Estimates for ideal, clean interfaces

tetragonal TiAl(101) on top of orthorhombic YGe(001)
functional: ML-predicted r²SCAN+rVV10
interface separation energy: 2.21 J/m²

Mn5Si3-type Ti5Si3(10-11) on top of orthorhombic Nb5B6(010)
functional: ML-predicted r²SCAN+rVV10
interface separation energy: 4.69 J/m²

hexagonal V2AlC(0001) on top of L12 ScRh3(100)
functional: ML-predicted r²SCAN+rVV10
interface separation energy: 5.89 J/m²

orthorhombic ZrSi(001) on top of cubic SrTe(100)
functional: ML-predicted r²SCAN+rVV10
remark: this method failed a lab check: work of separation
interface separation energy: 1.02 J/m²